Estimated by a model fitted to DFT

Crystal & Symmetry & Case & Functional & Result \\
\hline
SiGe, ordered as zinc blende (the real alloy is random) & - & Ni_i [+1] & surrogate r2SCAN & migration energy 0.38 eV \\
ordered crystalline InGaZnO$_4$ & - & vanadium interstitial migration, charge state +5 & ML-predicted r²SCAN & migration barrier 1.6 eV \\
zinc-blende BAs & - & Sr_B–V_B pair with charge +2 & estimated HSE06 & diffusion barrier 3.87 eV \\
HfO2 & Pca21 & S_i with charge 0, polar orthorhombic & ML-predicted HSE06 & migration barrier 0.99 eV \\
SiC & - & +2 state of the W interstitial, 3C & ML-estimated HSE06 & migration barrier 2.12 eV \\
WC-type TaN & - & Bi_N–V_N pair & surrogate r2SCAN & rate-limiting migration barrier 5.05 eV \\
Y3Al5O12 & Ia-3d & migration of interstitial Ta, garnet, charge +2 & ML-estimated HSE06 & hopping barrier for long-range diffusion 1.47 eV \\
MoS2 & P63/mmc & Lu_int(+3), bulk 2H & ML-estimated r2SCAN & energy barrier for diffusion (excluding formation) 1.47 eV \\